To the reader: each result here is what a machine-learned model estimates the named functional would give, not a calculation or measurement. Some random noise has been added.

In the ML-r2SCAN description of Se substituting for Si at the junction of YH2 and Si(001) (remark: an idealized interface), the segregation energy (dopant energy at the best interface site minus that inside the semiconductor) is about -3.08 eV.
The defect binding energy (pair and separate parts all uncharged, positive means bound) for a defect pair in Cu2O (Pn-3m) with the H-on-O substitution next to Si on the O sublattice, according to ML-HSE06, is 0.10 eV.
The entry for the Nb-on-Si substitution and Zn at an interstitial site side by side in HfSiO4 (I41/amd) records the ML-HSE06 defect binding energy (pair and separate parts all uncharged, positive means bound) as 0.1 eV.
This section concerns germanium containing Ag at an interstitial site attached to a monovacancy with four S substituted in its first shell (remark: all defects neutral), whose binding energy of the added interstitial in ML-HSE06 is 2.0 eV.
Applied to the 1NN complex of the Pt-on-Ti substitution with one Be atom in place of a host Ti atom in TiO2 (I41/amd), ML-HSE06 gives the complex binding energy (sum of the two neutral formation energies minus that of the neutral pair) as 0.37 eV.
Question: For the Li-on-Ge substitution and substitutional In on the Ge site on neighbouring sites in germanium, what is the pair binding energy (neutral charge states, negative if unbound) in ML-HSE06? Answer: about 1.1 eV.
What does ML-HSE06 give for the defect binding energy (pair and separate parts all uncharged, positive means bound) of the Bi_O substitutional defect next to one Ru atom in an interstitial position in SnO2 (P42/mnm)? about 0.57 eV.
In the ML-r2SCAN description of the Ti2N/SiGe(001) heterointerface hosting Zn occupying one Si site (remark: an idealized interface), the segregation energy is -1.8 eV.
With ML-r2SCAN, the work of separation (relaxed separated slabs minus the joined interface, per unit area, with the impurity on its preferred side) for Zn(0001) in contact with MoSi2(110) (molybdenum disilicide structure) across an interface containing 5.7 atoms/nm² of C (remark: not checked against measurements) is 1.2 J/m².
This section concerns In(101) in contact with caesium chloride-type RuSi(110) across an interface containing an amount of C equivalent to 1.27 ML (remark: not checked against measurements), whose relaxed adhesion energy (work per area to split the interface, minimized over which surface keeps the impurity) in ML-r2SCAN is 1.19 J/m².
This section concerns W at an interstitial site directly beside an extra Au atom between lattice sites in bulk 2H-WSe2, whose neutral complex binding energy in ML-HSE06 is about 1.0 eV.
What does ML-r2SCAN+rVV10 give for the relaxed separation work (lower of the values for leaving the impurity on the film or on the substrate) of the Re(0001)/PdSi(011) (MnP structure) interface with B at a dose of 1.1e15 cm^-2 (remark: this method has passed no lab check, and failed one on pairs that react)? 2.6 J/m2.
We report the ML-HSE06 trap binding energy (last interstitial only, all species neutral, positive if trapped) for the complex formed when a single Ti interstitial joins a vacant site bordered by three As in substitutional positions in germanium as 2.7 eV.
System: an extra Sc atom between lattice sites with a single Ag interstitial as its nearest neighbour in Sc2O3 (Ia-3); functional: ML-HSE06; pairing energy (isolated neutral defects minus neutral pair, positive if bound): about -0.9 eV.
The ML-HSE06 functional places the complex binding energy (sum of the two neutral formation energies minus that of the neutral pair) for Cl at a site normally held by O directly beside Cl at a site normally held by O in La2O3 (P-3m1) at -0.7 eV.
The ML-HSE06 data give the defect binding energy (pair and separate parts all uncharged, positive means bound) for B on the Si sublattice and one Au atom in place of a host Ge atom side by side in SiGe, ordered as zinc blende (the real alloy is random) as about 0.1 eV.
We consider a complex of substitutional Cu on the Ti site and an extra Co atom between lattice sites at nearest-neighbour separation in rutile TiO2, for which the ML-HSE06 complex binding energy (sum of the two neutral formation energies minus that of the neutral pair) is about 4.13 eV.
Q: What is the ML-r2SCAN work of adhesion (energy per area to part the interface into relaxed surfaces, leaving the impurity where the energy is lower) for Pt(111) bonded to tetragonal zirconia-type ZrO2(001) with S at a coverage of 2/3 ML in between (remark: not checked against measurements)? A: 0.02 J/m2.
